Calculated results with some random noise added

Crystal & Space group & Case & Functional & Remark & Result \\
\hline
cubic InP & F-43m & O_P-S_P pair & approximate HSE06 & the host may rearrange around O_P–S_P(0) & complex binding energy with E_F at the conduction band's bottom 0.41 eV \\
monoclinic HfO2 & - & S on O's site next to Sc on Hf's site & approximate HSE06 & a level of S_O–Sc_Hf may be missing & fixed-charge binding energy (q = -1) 0.76 eV \\
Si-I & - & Sb on Si's site next to Sb on Si's site & approximate HSE06 & - & binding energy (positive if they attract) (between neutral defects) -0.03 eV \\
monoclinic Ga2O3 & - & nearest-neighbour pair of C at a site normally held by O and Al at a site normally held by Ga & approximate HSE06 & - & binding energy (positive if they attract) (Al_Ga(0) + C_O(-2) → Al_Ga–C_O(-2)) -0.34 eV \\
rutile GeO2 & - & Si on Ge's site next to a vacancy of Ge & approximate HSE06 & Si_Ge–v_Ge(+2) can rearrange into a lower defect; Si_Ge–v_Ge can rearrange into a lower defect; v_Ge(0) can rearrange into a lower defect; the host may rearrange around v_Ge(0); v_Ge can rearrange into a lower defect & pair binding energy (Si_Ge(0) + v_Ge(0) + 2 h⁺ → Si_Ge–v_Ge(+2)) 0.43 eV \\
wurtzite AlN & - & complex of Hf substituting for Al and a single Li atom replacing Al at nearest-neighbour separation & approximate HSE06 & - & complex binding energy with E_F at the conduction band's bottom 0.88 eV \\
wurtzite ZnO & - & nearest-neighbor pair of In at a Zn site and Ga in place of one Zn atom & approximate HSE06 & - & stabilization energy of the pair in Ga_Zn(+1) + In_Zn(+1) → Ga_Zn–In_Zn(+2) -0.65 eV \\
bulk hexagonal BN & - & O_N-V_N complex & approximate HSE06 & O_N–v_N(+1) has rearranged away from the named sites; O_N–v_N can rearrange into a lower defect & neutral complex dissociation energy 0.12 eV \\
4H-SiC & - & N atom occupying a C site next to a V_C vacancy & approximate HSE06 & - & binding energy of the complex formed via N_C(+1) + v_C(0) → N_C–v_C(+1) 0.34 eV \\
diamond-cubic Ge & Fd-3m & nearest-neighbour pair of the As_Ge substitutional defect and a single As atom replacing Ge & approximate HSE06 & - & defect-pair binding energy for As_Ge(+1) + As_Ge(+1) → As_Ge–As_Ge(+2) -0.4 eV \\
InGaZnO4 & P2/m & Si on Ga's site next to a vacancy of Ga, an ordered alloy & approximate HSE06 & the host may rearrange around Si_Ga–v_Ga(+1); Si_Ga–v_Ga can rearrange into a lower defect; the host may rearrange around v_Ga(0); v_Ga can rearrange into a lower defect & Fermi-level-dependent binding energy at the valence band's top 0.82 eV \\
wurtzite GaN & - & substitutional Zn on the Ga sublattice beside substitutional Si on the Ga sublattice & approximate HSE06 & - & equilibrium binding energy at mid-gap 0.77 eV \\